Machine-learning estimates, not calculations

estimated r2SCAN+rVV10 predicts that Au(001) on KCl(110) (rock salt structure) (remark: this method failed a lab check: a work of adhesion's change between two substrates) has a work of interfacial separation per unit area of 0.47 J/m².

estimated r2SCAN+rVV10 predicts that a LaNi2(100)/LaPb3(100) stack has an interface separation energy of 2 J/m².

estimated r2SCAN+rVV10 predicts that Ir(001) on Ca-ended CaZrO3(010) (orthorhombic perovskite structure) (remark: this method failed a lab check: a work of adhesion's change between two substrates) has a work of interfacial separation per unit area of 1.49 J/m².

estimated r2SCAN+rVV10 gives an Ag2SO4(011)/Gd2Ti2O7(110) stack an interface separation energy of 0.97 J/m².

estimated r2SCAN+rVV10 predicts that a PdSi(101)/Ni3Si(111) stack has an interface separation energy of 3.23 J/m².

estimated r2SCAN+rVV10 gives a LaSe(100)/Mo2B(001) stack an interface separation energy of 2 J/m².

estimated r2SCAN+rVV10 gives P42/mnm IrO2(100) on Fm-3m Rh(110) an interface separation energy of 3.04 J/m².

estimated r2SCAN+rVV10 gives CuZn(110)/PbF2(110) (fluorite structure) (remark: this method failed a lab check: a work of adhesion's change between two substrates) a work of interfacial separation per unit area of 0.46 J/m².